Machine-learning estimates, not calculations

zinc-blende ZnSe (F-43m), manganese at a zinc site beside a Li_Zn substitution
functional: ML-predicted HSE06
complex binding energy for total charge -1: 0.09 eV

bulk 2H-WS2, nearest-neighbor pair of a Mn atom at an interstitial site and interstitial Mn
functional: ML-predicted HSE06
binding energy (positive if they attract) (between neutral defects): 0.85 eV

monoclinic HfO2 (P21/c), complex of one Zr atom in place of a host Hf atom and the Nb_Hf substitutional defect at nearest-neighbour separation
functional: estimated HSE06
remark: shallow levels aren't counted
+1/0 thermodynamic level below the CBM: 1.94 eV

w-AlN, complex of a Ga_Al substitution and a hydrogen interstitial
functional: ML-estimated HSE06
binding energy for E_F pinned at mid-gap: 0.16 eV

α-Al2O3, Zr_Al-Co_i complex
functional: ML-HSE06
binding energy of the +2 complex: -0.13 eV

c-BN, interstitial F next to interstitial Fe
functional: ML-estimated HSE06
remark: shallow levels aren't counted
position of the 0/-1 level above the VBM: 5.04 eV

3C-SiC, single Si vacancy as a nearest neighbour of substitutional Ga on the C site
functional: surrogate HSE06
remark: shallow levels aren't counted
ε(+1/0) − E_V: 1.01 eV

silicon, Bi on Si's site next to Pd on Si's site
functional: estimated HSE06
remark: shallow levels aren't counted
transition level above valence band (+1/0): 0.5 eV

fluorite CaF2, Be interstitial in charge state 0
functional: ML-predicted r2SCAN
migration barrier: 0.84 eV

ZnO (P63mc), interstitial fluorine diffusion, wurtzite, charge +1
functional: surrogate HSE06
long-range migration barrier: 1.85 eV

monoclinic ZrO2 (P21/c), Te-on-O substitution immediately neighbouring Be on the Zr sublattice
functional: ML-predicted HSE06
binding energy in the neutral charge state: 4.3 eV

bixbyite In2O3, complex of Be replacing an In atom and Si on the In site
functional: ML-estimated HSE06
binding energy (positive if they attract) (Be_In(-1) + Si_In(+1) → Be_In–Si_In(0)): 0.64 eV

wurtzite GaN, As on N's site next to P on Ga's site
functional: ML-HSE06
binding energy (positive if they attract) (As_N(0) + P_Ga(+2) → As_N–P_Ga(+2)): 0.47 eV

α-quartz SiO2, complex of Ga occupying one Si site and Y occupying one Si site at nearest-neighbour separation
functional: ML-HSE06
energy gain upon Ga_Si(0) + Y_Si(+1) → Ga_Si–Y_Si(+1): 1.43 eV

CdTe, S interstitial with charge +2, zinc-blende
functional: estimated r2SCAN
kinetic barrier to long-range diffusion: 0.64 eV

β-Ga2O3, Be_Ga-O_i complex
functional: ML-HSE06
remark: shallow levels aren't counted
thermodynamic charge transition level (0/-1) from the valence band: 2.22 eV

wurtzite BeO, extra C atom between lattice sites paired with the Li_Be substitutional defect at nearest-neighbour distance
functional: ML-estimated HSE06
energy released by the reaction Li_Be(-1) + C_i(+2) → Li_Be–C_i(+1): 2.01 eV

hafnon, HfSiO4, Ga occupying one O site paired with one Ag atom in place of a host Si atom at nearest-neighbour distance
functional: surrogate HSE06
remark: shallow levels aren't counted
-2/-3 level, VBM-referenced: 5.14 eV

alpha-quartz GeO2 (P3121), nearest-neighbor pair of Si at a Ge site and I replacing an O atom
functional: ML-predicted HSE06
complex binding energy with E_F at mid-gap: 0.01 eV

C (Fd-3m), H_i-Ni_i complex
functional: ML-HSE06
equilibrium binding energy at the valence band's top: -0.35 eV

YOF, Pd_int^0, rhombohedral
functional: ML-estimated r2SCAN
migration barrier: 1.29 eV

GaAs (F-43m), migration of interstitial S, zinc-blende, charge +2
functional: ML-predicted r2SCAN
energy barrier for diffusion (excluding formation): 1.15 eV

β-Si3N4 (P63/m), first-neighbour pair formed by a vacancy on the N sublattice and substitutional Mn on the Si site
functional: ML-estimated HSE06
remark: shallow levels aren't counted
distance of the -2/-3 level below the conduction band: 1.05 eV

rhombohedral LaAlO3, Sb atom at an interstitial site carrying total charge +5
functional: ML-predicted r2SCAN
activation energy for migration: 3 eV